β-(AlₓGa₁₋ₓ)₂O₃ (x = 0.25)/β-AlInₓGa₁₋ₓO₃ (x = 0.5) heterojunction, (2̄01) orientation, at the in-plane lattice constant of β-AlIn₀.₂₅Ga₀.₇₅O₃ | an ML model of a dielectric-dependent hybrid + SOC (remark: this method failed a lab check) | electron barrier from the first layer into the second -0.05 eV
La0.5Bi0.5ScO3/SrTiO3 on KTaO3(001) | an ML model of a dielectric-dependent hybrid + SOC (remark: this method failed a lab check) | electron barrier from the first layer into the second -1.04 eV
YScO₃/Sr₀.₅Ca₀.₅Sn₀.₅Ti₀.₅O₃ heterojunction, (001) orientation, at the in-plane lattice constant of Ba₀.₅Sr₀.₅Hf₀.₇₅Ti₀.₂₅O₃ | an ML model of a dielectric-dependent hybrid + SOC (remark: this method failed a lab check) | electron barrier from the first layer into the second -1.81 eV
SrZrO₃/Ba₀.₅Ca₀.₅Sn₀.₂₅Ge₀.₇₅O₃ heterojunction, (001) orientation, at the in-plane lattice constant of PrScO₃ | an ML model of a dielectric-dependent hybrid + SOC (remark: this method failed a lab check) | electron barrier from the first layer into the second -3.07 eV
β-Al0.75In0.5Ga0.75O3/β-Al1.5In0.25Ga0.25O3 on β-Al0.75Ga1.25O3(001) | an ML model of a dielectric-dependent hybrid + SOC (remark: this method failed a lab check) | electron barrier from the first layer into the second 0.92 eV
K0.5Na0.5TaO3/Ba0.5Ca0.5TiO3 on KTaO3(001) | an ML model of a dielectric-dependent hybrid + SOC (remark: this method failed a lab check) | electron barrier from the first layer into the second -0.20 eV
BiScO₃/BaₓPb₁₋ₓSnO₃ (x = 0.5) heterojunction, (001) orientation, at the in-plane lattice constant of Ba₀.₅Sr₀.₅Hf₀.₇₅Ti₀.₂₅O₃ | an ML model of a dielectric-dependent hybrid + SOC (remark: this method failed a lab check) | electron barrier from the first layer into the second -1.10 eV
CaHfO3/La0.5Y0.5ScO3 on YInO3(001) | an ML model of a dielectric-dependent hybrid + SOC (remark: this method failed a lab check) | electron barrier from the first layer into the second 0.14 eV
β-Ga₂O₃/β-Al₁.₂₅In₀.₅Ga₀.₂₅O₃ heterojunction, (010) orientation, at the in-plane lattice constant of β-In₀.₅Ga₁.₅O₃ | an ML model of a dielectric-dependent hybrid + SOC (remark: this method failed a lab check) | electron barrier from the first layer into the second 0.52 eV
Sr₀.₅Pb₀.₅Ti₀.₂₅Ge₀.₇₅O₃/AgTaO₃ heterojunction, (001) orientation, at the in-plane lattice constant of Sr₀.₅Ca₀.₅SnO₃ | an ML model of a dielectric-dependent hybrid + SOC (remark: this method failed a lab check) | electron barrier from the first layer into the second 0.03 eV
PbZr0.75Ti0.25O3/PbSnO3 on KNbO3(001) | an ML model of a dielectric-dependent hybrid + SOC (remark: this method failed a lab check) | electron barrier from the first layer into the second -0.41 eV
LaAlₓGa₁₋ₓO₃ (x = 0.5)/LaScO₃ heterojunction, (001) orientation, at the in-plane lattice constant of NaNbO₃ | an ML model of a dielectric-dependent hybrid + SOC (remark: this method failed a lab check) | electron barrier from the first layer into the second 0.59 eV
LaScO₃/YGaₓLu₁₋ₓO₃ (x = 0.25) heterojunction, (001) orientation, at the in-plane lattice constant of LaScO₃ | an ML model of a dielectric-dependent hybrid + SOC (remark: this method failed a lab check) | electron barrier from the first layer into the second -0.01 eV
β-Al₁.₅In₀.₂₅Ga₀.₂₅O₃/β-Al₀.₅In₀.₂₅Ga₁.₂₅O₃ heterojunction, (001) orientation, at the in-plane lattice constant of β-Ga₂O₃ | an ML model of a dielectric-dependent hybrid + SOC (remark: this method failed a lab check) | electron barrier from the first layer into the second -0.67 eV
YScO3/Ba0.5Pb0.5Sn0.25Ti0.75O3 on KNbO3(001) | an ML model of a dielectric-dependent hybrid + SOC (remark: this method failed a lab check) | electron barrier from the first layer into the second -3.14 eV
CaHfO₃/SrTiO₃ heterojunction, (001) orientation, at the in-plane lattice constant of Ba₀.₅Sr₀.₅TiO₃ | an ML model of a dielectric-dependent hybrid + SOC (remark: this method failed a lab check) | electron barrier from the first layer into the second -2.59 eV
LaGaO₃/KTaₓNb₁₋ₓO₃ (x = 0.25) heterojunction, (001) orientation, at the in-plane lattice constant of LaSc₀.₇₅In₀.₂₅O₃ | an ML model of a dielectric-dependent hybrid + SOC (remark: this method failed a lab check) | electron barrier from the first layer into the second -2.20 eV
β-AlGaO₃/β-Al₀.₂₅In₀.₂₅Ga₁.₅O₃ heterojunction, (2̄01) orientation, at the in-plane lattice constant of β-AlIn₀.₂₅Ga₀.₇₅O₃ | an ML model of a dielectric-dependent hybrid + SOC (remark: this method failed a lab check) | electron barrier from the first layer into the second -0.73 eV
SrₓPb₁₋ₓSnO₃ (x = 0.5)/BaₓPb₁₋ₓHfO₃ (x = 0.5) heterojunction, (001) orientation, at the in-plane lattice constant of SrZr₀.₂₅Hf₀.₇₅O₃ | an ML model of a dielectric-dependent hybrid + SOC (remark: this method failed a lab check) | electron barrier from the first layer into the second 1.20 eV
Ca₀.₅Pb₀.₅Zr₀.₅Sn₀.₅O₃/SrₓCa₁₋ₓHfO₃ (x = 0.5) heterojunction, (001) orientation, at the in-plane lattice constant of SrZrO₃ | an ML model of a dielectric-dependent hybrid + SOC (remark: this method failed a lab check) | electron barrier from the first layer into the second 0.80 eV
β-Al₀.₇₅In₀.₅Ga₀.₇₅O₃/β-(AlₓGa₁₋ₓ)₂O₃ (x = 0.25) heterojunction, (2̄01) orientation, at the in-plane lattice constant of β-Al₁.₅In₀.₅O₃ | an ML model of a dielectric-dependent hybrid + SOC (remark: this method failed a lab check) | electron barrier from the first layer into the second 0.09 eV
KTaₓSb₁₋ₓO₃ (x = 0.5)/KTaO₃ heterojunction, (001) orientation, at the in-plane lattice constant of La₀.₅Bi₀.₅ScO₃ | an ML model of a dielectric-dependent hybrid + SOC (remark: this method failed a lab check) | electron barrier from the first layer into the second -0.81 eV
LaAlₓSc₁₋ₓO₃ (x = 0.5)/NaTaₓNb₁₋ₓO₃ (x = 0.5) heterojunction, (001) orientation, at the in-plane lattice constant of La₀.₅Bi₀.₅InO₃ | an ML model of a dielectric-dependent hybrid + SOC (remark: this method failed a lab check) | electron barrier from the first layer into the second -2.61 eV
β-Al₁.₂₅In₀.₂₅Ga₀.₅O₃/β-Al₁.₅In₀.₂₅Ga₀.₂₅O₃ heterojunction, (001) orientation, at the in-plane lattice constant of β-Al₁.₂₅In₀.₂₅Ga₀.₅O₃ | an ML model of a dielectric-dependent hybrid + SOC (remark: this method failed a lab check) | electron barrier from the first layer into the second 0.22 eV
La0.5Bi0.5Ga0.25Sc0.75O3/Sr0.5Pb0.5HfO3 on Sr0.5Pb0.5HfO3(001) | an ML model of a dielectric-dependent hybrid + SOC (remark: this method failed a lab check) | electron barrier from the first layer into the second 0.60 eV
β-Ga2O3/β-Al1.25Ga0.75O3 on β-Al1.5In0.25Ga0.25O3(010) | an ML model of a dielectric-dependent hybrid + SOC (remark: this method failed a lab check) | electron barrier from the first layer into the second 1.35 eV
KTaₓNb₁₋ₓO₃ (x = 0.75)/NaTaO₃ heterojunction, (001) orientation, at the in-plane lattice constant of CaZr₀.₇₅Ti₀.₂₅O₃ | an ML model of a dielectric-dependent hybrid + SOC (remark: this method failed a lab check) | electron barrier from the first layer into the second 0.60 eV
β-Al₀.₇₅In₀.₅Ga₀.₇₅O₃/β-AlInₓGa₁₋ₓO₃ (x = 0.5) heterojunction, (2̄01) orientation, at the in-plane lattice constant of β-Al₀.₂₅In₀.₅Ga₁.₂₅O₃ | an ML model of a dielectric-dependent hybrid + SOC (remark: this method failed a lab check) | electron barrier from the first layer into the second 0.08 eV
β-(InₓGa₁₋ₓ)₂O₃ (x = 0.125)/β-AlₓIn₁₋ₓGaO₃ (x = 0.5) heterojunction, (2̄01) orientation, at the in-plane lattice constant of β-Al₀.₂₅In₀.₂₅Ga₁.₅O₃ | an ML model of a dielectric-dependent hybrid + SOC (remark: this method failed a lab check) | electron barrier from the first layer into the second 0.19 eV
β-Al₀.₂₅In₀.₂₅Ga₁.₅O₃/β-Al₁.₅In₀.₂₅Ga₀.₂₅O₃ heterojunction, (010) orientation, at the in-plane lattice constant of β-In₀.₂₅Ga₁.₇₅O₃ | an ML model of a dielectric-dependent hybrid + SOC (remark: this method failed a lab check) | electron barrier from the first layer into the second 0.93 eV
KNbO₃/SrZrO₃ heterojunction, (001) orientation, at the in-plane lattice constant of NdGaO₃ | an ML model of a dielectric-dependent hybrid + SOC (remark: this method failed a lab check) | electron barrier from the first layer into the second 2.62 eV
β-(AlₓGa₁₋ₓ)₂O₃ (x = 0.125)/β-Al₀.₇₅In₀.₅Ga₀.₇₅O₃ heterojunction, (2̄01) orientation, at the in-plane lattice constant of β-AlIn₀.₅Ga₀.₅O₃ | an ML model of a dielectric-dependent hybrid + SOC (remark: this method failed a lab check) | electron barrier from the first layer into the second 0.15 eV